Neural-network predictions (not calculations):

[ML-r²SCAN] monoclinic TiRbO3 in C2/m, no. 12: B0 = 59 GPa
[ML-HSE06 with spin–orbit coupling] In0.1875Al0.8125As0.75Sb0.25/InAs0.375P0.625 on GaAs(001) (remark: this method failed a lab check): valence band offset Ev(first layer) − Ev(second layer) = 0.12 eV
[ML-r2SCAN+rVV10] trigonal Ca3TeSe2 in P-3m1, no. 164: conduction-band effective mass = 0.39 m0
[an ML model of the study of a defect (r2SCAN, against HSE06's band edges)] ZnBeTe2 in I-42d, interstitial H (remark: further charges may be stable): defect formation enthalpy at mid-gap EF under the growth conditions most favourable to the defect = 1.74 eV
[ML-r2SCAN+rVV10] orthorhombic Ca2SiO4 in Fddd, no. 70, absolute temperature 300 K: isotopically pure lattice thermal conductivity = 7.2 W/m·K
[ML-HSE06 with spin–orbit coupling] silicon/Hg0.0625Mg0.9375S0.5625Se0.4375 heterostructure grown on Si(001) (remark: this method failed a lab check): valence band offset Ev(first layer) − Ev(second layer) = 1.44 eV
[ML-HSE] orthorhombic BeSrGeO4 in Pna2_1, no. 33: estimated VBM–CBM gap = 5.91 eV
[ML-r²SCAN] K3Ca2RuO6 in C2/m, temperature: 300: directionally averaged lattice thermal conductivity κl at 300 K for a monoisotopic composition (Peierls–Boltzmann equation, r2SCAN) = 5.5 W/m·K
[ML-r2SCAN+rVV10] amorphous Al78Si22 oxynitride with 22% N (remark: a learned potential made the glass): Young's modulus (Y) = 164 GPa
[ML-r2SCAN+rVV10] ML tin selenide on a nickel disilicide (110) electrode: unrelaxed work of adhesion = 0.68 J m-2
[ML-r²SCAN] hexagonal Rh3Ru4Co in P-6m2, no. 187: heat of formation = 0.06 eV/atom
[ML-r²SCAN] hexagonal Ga3V12C8 in P6_3/mcm, no. 193: shear modulus G = 153 GPa
[ML-r2SCAN+rVV10] ceria(111) with a platinum(111) overlayer (remark: this method failed a lab check): separation work = 1.41 J m-2
[ML-r2SCAN+D3] Ge35As28Se37 glass (at.%) (remark: a learned potential made the glass): energy of formation (E_form) = -0.05 eV/atom
[ML-r²SCAN] interface between niobium monosulfide and cadmium sulfide (0001): interface energy E_int = -0.02 J m-2
[ML-r2SCAN with HSE06 band edges] GdB6 on AlN(000-1) (remark: this method failed a lab check; 4f levels left out): Schottky barrier Φn = 2.56 eV
[ML-r²SCAN] Te dissolved in Cu at 800 K: grain-boundary segregation free energy ΔG_seg = -0.92 eV
[ML-r2SCAN+rVV10] monoclinic BeNa2SiSe4 (0 1 0) in C2/c, no. 15, from the bulk band edges: IP = 5.15 eV
[ML-r²SCAN] NiSc/a-ZrO2 interface (remark: a learned potential made the glass; this method failed a lab check): eWF = 3.62 eV
[ML-r²SCAN] trigonal AlYTeO6 (2-1-12) in P312, no. 149: IP = 6.70 eV
[an ML model of a dielectric-dependent hybrid with spin–orbit coupling] K0.5Na0.5TaO3/LaInO3 on SrTiO3(001) (remark: this method failed a lab check): valence band offset Ev(first layer) − Ev(second layer) = -0.46 eV
[ML-r²SCAN] hexagonal Co13Gd3B2 in P6/mmm, no. 191: B0 = 151 GPa
[ML-r²SCAN] Ag2Cr2HfS6 in P-1 (remark: without LO-TO splitting): ω_max(Γ) = 362 1/cm
[ML-r2SCAN+rVV10] Cu2CdSnTe4 in I-42m, (001) surface, from the bulk band edges: IP = 4.71 eV
[ML-r2SCAN+rVV10] Ta-terminated ditantalum boride (001) with a zinc(0001) overlayer (remark: this method failed a lab check): separation work = 3.36 J m-2
[ML-r2SCAN+rVV10] tetragonal Mo3Ba4O10 in I4/mmm, no. 139: estimated VBM–CBM gap = 0.00 eV
[ML-r2SCAN+rVV10] tantalum hemicarbide (01-11)/barium stannate (110) interface, coincidence cell 2 (remark: this method failed a lab check): ideal work of separation (W_sep) = 2.77 J m-2
[ML-PBEsol+U] NaDyO2 in Fd-3m: total (electronic + ionic) dielectric constant = 15.8
[an ML model of a dielectric-dependent hybrid with spin–orbit coupling] β-Sc0.25In0.25Ga1.5O3/β-Al0.5In0.25Ga1.25O3 on β-AlGaO3(−201) (remark: this method failed a lab check): valence band offset Ev(first layer) − Ev(second layer) = -0.02 eV
[ML-r²SCAN] NiLa7Ta7SeO32 in P-1, (02-3) surface: surface formation energy = 1.00 J m-2
[ML-r2SCAN+rVV10] rhombohedral Ga2TlSbCl6 in R3, no. 146: conduction-band effective mass = 1.67 m0
[ML-r2SCAN+rVV10] (La2O3)0.408(SrO)0.462(Bi2O3)0.131 glass (remark: a learned potential made the glass): density = 6.09 g/cc